# Predictions of a model fitted to DFT for possibly hypothetical materials (not simulated directly)

With ML-r2SCAN, we obtain for glassy (Ga2O3)0.449(SiO2)0.333(WO3)0.217 (remark: a learned potential made the glass) a static dielectric constant of 8.
With ML-r2SCAN+rVV10, we obtain for Nb3SiTe7 (Imm2, No. 44) a modulus of rigidity of 26 GPa.
Calculations on a (110) slab of Sc2SiN5B2 (P4/mbm, No. 127) with ML-r2SCAN yield a work function φ of 3.1 eV.
Calculations on SrYGaO4 (Pnma, No. 62) with ML-r2SCAN, quasi-harmonic to first order yield a mean linear thermal expansion coefficient at 300 K from r2SCAN of 7 ppm/°C.
With an ML model of a learned potential, we obtain for glassy (SiO2)0.62(MgO)0.3(TiO2)0.08 a mass density (ρ) of 2.5 g cm⁻³.
Calculations on an anti-Ruddlesden-Popper Na4OI2(001)/hexagonal MoSe2(0001) heterostructure with ML-r2SCAN+rVV10 with HSE06 band edges yield a valence band discontinuity ΔEv (positive if higher in Na4OI2) of -0.3 eV.
With ML-r2SCAN, we obtain for a (010) slab of Zn4Si2Sn2AsN7 (P-1, No. 2) an IP of 5.1 eV.
Calculations on Ga2TaO3 (P-31m) with ML-r2SCAN+rVV10 yield an E_form of -2.0 eV atom⁻¹.